Values estimated by a neural network for possibly hypothetical materials (not first-principles results):

I-42d AgAlSe2(110) on Cmcm SnSe(010), fit 2 by ML-r2SCAN+rVV10 with HSE06 band edges → valence-band edge of AgAlSe2 above that of SnSe -1.16 eV
TiS3 (001) on top of cubic C (110) by ML-r2SCAN+rVV10 with HSE06 band edges → valence-band edge of TiS3 above that of C 1.03 eV
Ca3BiN (110) on top of Dy2O3 (110) by ML-r2SCAN+rVV10 with HSE06 band edges (remark: 4f levels left out) → valence-band edge of Ca3BiN above that of Dy2O3 4.36 eV
NaF (100) on top of Cs2PtC2 (11-20) by ML-r2SCAN+rVV10 with HSE06 band edges → valence-band edge of NaF above that of Cs2PtC2 -5.43 eV
P4/nmm CaHBr(001) on Pbca HfO2(010) by ML-r2SCAN+rVV10 with HSE06 band edges → valence-band edge of CaHBr above that of HfO2 0.97 eV
Pnma BaCu2S2(100) on P21/c La2SiO5(100) by ML-r2SCAN+rVV10 with HSE06 band edges → valence-band edge of BaCu2S2 above that of La2SiO5 2.74 eV
BaS (100) on top of AlF3 (01-12) by ML-r2SCAN+rVV10 with HSE06 band edges → valence-band edge of BaS above that of AlF3 6.89 eV
RbHoSe2 (0001) on top of RbSmO2 (10-14) by ML-r2SCAN+rVV10 with HSE06 band edges (remark: 4f levels left out) → valence-band edge of RbHoSe2 above that of RbSmO2 1.87 eV